At the ML-r2SCAN+rVV10 level, a K$_4$Hf$_2$(O$_2$)F$_{10}$(110) slab (C2/m) shows an ionization energy of 5.68 eV.
According to ML-r2SCAN+rVV10, the 1L-α-In$_2$Se$_3$ (octahedral In down)/Ni(110) interface has a unrelaxed work of separation of 3.04 J/m².
At the ML-r²SCAN level, Tb2OS2 (P21/c) shows a hole mass of 1.01 m_e.
According to ML-r²SCAN, the interchange of one As atom and one In atom in In$_2$VO$_4$(AsO$_4$) (Pmma) (charge: 0) has an energy to exchange two nearby atoms of 2.52 eV.
According to an ML model of a dielectric-dependent hybrid + spin-orbit coupling, β-In0.25Ga1.75O3/β-Al1.5Ga0.5O3 on β-AlIn0.25Ga0.75O3(010) (remark: this method failed a lab check) has a hole barrier from the first layer into the second of 0.12 eV.
According to ML-r2SCAN+rVV10, the (0001) surface of K2Pb2S2O7 (P-3) has an ionization energy of 4.62 eV.
At the ML-r²SCAN level, NaSr$_4$(AlO$_3$)$_3$ (Ama2) (remark: without LO-TO splitting) shows a top optical phonon of 844 cm-1.
According to ML-r²SCAN, SrAlCo$_2$SbO$_8$ (C2/c) (remark: without LO-TO splitting) has a top optical phonon of 762 cm-1.